Values estimated by a neural network for real and hypothetical materials.

When monoclinic ZrPoSe₄ (space group #12) is calculated with ML-r²SCAN+rVV10 shifted to the HSE06 gap, the direct absorption at 589 nm is 24.9 per μm.
We ran ML-r²SCAN on orthorhombic LaMg₃Ni₂ (space group #71) and found that its unscreened plasma energy of free electrons is 3.49 eV.